Learned estimates of DFT results for known or invented materials.

ML-HSE06 gives orthorhombic WLa₂O₆ (space group P2₁2₁2₁, orthorhombic) an electronic dielectric constant of 4.18.
ML-HSE06 predicts that monoclinic Sn₂Ag₉Li₄Ba₆F₄₈ (space group P2₁/m, monoclinic) has an electronic dielectric constant of 2.97.
ML-r²SCANh predicts that InAl3P4 (space group P-43m) has an electronic dielectric constant of 7.63.
ML-r2SCAN predicts that tetragonal Ba₂Rb₂O₃ (space group I4/mmm, tetragonal) has an optical dielectric constant calculated with r2SCAN of 3.43.
ML-r²SCAN+U and HSE06 gives rhombohedral MnSiF₆ (space group R3̄, rhombohedral) an electronic dielectric constant of 2.00.
ML-r²SCAN and r²SCAN+rVV10 predicts that trigonal Au₆KCs₃S₅ (space group P31m, trigonal) has an electronic dielectric constant of 4.37.
ML-HSE06 gives orthorhombic SnNiMgO₄ (space group Imma, orthorhombic) an electronic dielectric constant of 3.58.
ML-r2SCAN predicts that rhombohedral Bi₂GeS₄ (space group R3̄m, rhombohedral) has an electronic dielectric constant of 14.6.
ML-r2SCAN gives Lu2MgS4 (space group Fd-3m) an optical dielectric constant calculated with r2SCAN of 5.03.
ML-HSE06 gives tetragonal CuCdF₄ (space group I4₁/amd, tetragonal) an electronic dielectric constant of 2.49.
ML-r²SCAN and r²SCAN+rVV10 predicts that monoclinic GaInSrTe₃S₂ (space group P2₁/m, monoclinic) has an electronic dielectric constant of 7.92.
ML-r2SCAN predicts that Ni4Zr3O10 (space group I4/mmm) has an electronic dielectric constant of 5.26.
ML-r2SCAN predicts that cubic Zr₂Tl₂O₇ (space group Fd3̄m, cubic) has an optical dielectric constant calculated with r2SCAN of 5.91.
ML-r²SCAN and r²SCAN+rVV10 predicts that orthorhombic SiOSe (space group Fmm2, orthorhombic) has an electronic dielectric constant of 3.54.
ML-r2SCAN predicts that orthorhombic AlLi₃P₂ (space group Cmce, orthorhombic) has an electronic dielectric constant of 6.51.
ML-r²SCAN and r²SCAN+rVV10 predicts that monoclinic Ge₂P₂S₆ (space group P2₁/c, monoclinic) has an electronic dielectric constant of 6.60.
ML-HSE06 predicts that tetragonal Sn₂GeRuS₄ (space group P4̄n2, tetragonal) has an electronic dielectric constant of 11.2.
ML-r²SCAN and r²SCAN+rVV10 gives AlGeSe (space group R-3m) an electronic dielectric constant of 7.66.
ML-r2SCAN gives CdZnSe2 (space group I-42d) an optical dielectric constant calculated with r2SCAN of 6.51.
ML-r2SCAN gives monoclinic SbPS₄ (space group C2, monoclinic) an optical dielectric constant calculated with r2SCAN of 6.93.
ML-r2SCAN predicts that KAg2SbSe4 (space group I-42m) has an electronic dielectric constant of 7.54.
ML-HSE06 gives Na2NbF6 (space group P42/mnm) an electronic dielectric constant of 1.96.
ML-HSE06 gives Sr2Ti2Tl2ZnSeO13 (space group Cm) an electronic dielectric constant of 4.59.
ML-r2SCAN gives monoclinic Pt₂ZnK₂O₆ (space group C2/m, monoclinic) an electronic dielectric constant of 4.63.